{"formula": "CuAuGeSe3", "sg": "P4/nmm, #129", "xc": "ML-r2SCAN+rVV10", "ΔEf [eV atom⁻¹]": -0.07}
{"formula": "InAs0.1875P0.8125/In0.625Ga0.375As0.5P0.5 on GaAs(001)", "xc": "ML-HSE06+SOC", "remark": "this method failed a lab check", "conduction band offset (In0.625Ga0.375As0.5P0.5 relative to InAs0.1875P0.8125) [eV]": 0.02}
{"formula": "melt-quenched amorphous Si0.53B0.27Mg0.2O1.665", "xc": "ML-r2SCAN+rVV10", "remark": "a learned potential made the glass", "modulus of elasticity [GPa]": 61}
{"formula": "Sc2Ag2Te3Se", "sg": "Cm, #8", "xc": "ML-HSE06 hybrid DFT", "high-frequency dielectric constant": 10.0}
{"formula": "BaSc8Hf9N18", "sg": "P-31m, #162", "xc": "ML-r2SCAN meta-GGA", "estimated energy band gap [eV]": 0.00}
{"formula": "P4/nmm LaSF(001) on P42/mnm MgH2(100)", "xc": "ML-r2SCAN+rVV10 with HSE06 band edges", "valence band offset (LaSF relative to MgH2) [eV]": 0.32}
{"formula": "TiPd2In2", "sg": "Pmmn", "xc": "ML-r2SCAN meta-GGA", "Drude plasma frequency calculated with r2SCAN [eV]": 3.25}
{"formula": "YHf6V3CN3", "sg": "R-3m", "xc": "ML-r2SCAN meta-GGA", "elastic shear modulus [GPa]": 106}
{"formula": "ZnGaOP", "sg": "Pmc21, #26", "xc": "ML-r2SCAN meta-GGA", "εs": 12.1}
{"formula": "12R-Ba4CeMn3O12", "xc": "ML-HSE06 hybrid DFT", "estimated energy band gap [eV]": 3.70}
{"formula": "Sr3La9Zr2Sb3Se14", "sg": "P1, #1", "xc": "ML-r2SCAN meta-GGA", "plasma energy [eV]": 2.00}
{"formula": "Sr4Ti5Si4O22", "sg": "C2/m", "case": "at 300 K", "xc": "ML-r2SCAN meta-GGA", "lattice thermal conductivity without isotope scattering [W/(m K)]": 3.9}